Properties predicted by machine learning for real and hypothetical materials (not calculations).

With ML-r2SCAN+rVV10 with HSE06 band edges, we obtain for the trigonal HfS$_{2}$(0001)/cubic GaAs(110) interface a valence offset (film less substrate) of -1.48 eV.
With ML-r2SCAN+rVV10 with HSE06 band edges, we obtain for Fm-3m CeO2(111) on Fm-3m AgCl(100) a valence offset (film less substrate) of -1.47 eV.
With ML-r2SCAN+rVV10 with HSE06 band edges, we obtain for the monoclinic Y$_{2}$SiO$_{5}$(11-1)/cubic Rb$_{2}$TeCl$_{6}$(100) interface a valence offset (film less substrate) of -0.52 eV.
Calculations on the monoclinic ZrS$_{3}$(001)/tetragonal CuInSe$_{2}$(110) interface, coincidence cell 2 with ML-r2SCAN+rVV10 with HSE06 band edges yield a valence offset (film less substrate) of -1.22 eV.
With ML-r2SCAN+rVV10 with HSE06 band edges, we obtain for the cubic CaSe(100)/cubic InP(100) interface, coincidence cell 2 a valence offset (film less substrate) of -0.82 eV.
With ML-r2SCAN+rVV10 with HSE06 band edges, we obtain for the orthorhombic Bi$_{2}$TeO$_{6}$(010)/tetragonal InGaP$_{2}$(100) [zincblende (110)] interface, coincidence cell 3 a valence offset (film less substrate) of -1.87 eV.
Calculations on the fergusonite PrNbO$_{4}$(110)/cubic BaSnO$_{3}$(110) interface with ML-r2SCAN+rVV10 with HSE06 band edges (remark: 4f levels left out) yield a valence offset (film less substrate) of 0.40 eV.
With ML-r2SCAN+rVV10 with HSE06 band edges, we obtain for the orthorhombic BaMgF$_{4}$(010)/hexagonal CaIn$_{2}$P$_{2}$(0001) interface a valence offset (film less substrate) of -6.38 eV.